ML estimates for real and hypothetical materials (not calculations):

[ML-DFT (r2SCAN)] trigonal Co3Ga2H5Ni6 in P-3m1: estimated E_gap = 0.00 eV
[ML-DFT (r2SCAN)] tetragonal InPt6V in P4/mmm: estimated E_gap = 0.00 eV
[ML-r2SCAN+rVV10] monoclinic Hf2KS6Y in P21/c: estimated E_gap = 2.19 eV
[ML-r2SCAN+U] Sr3CuMnO6 in C2/c: estimated E_gap = 1.85 eV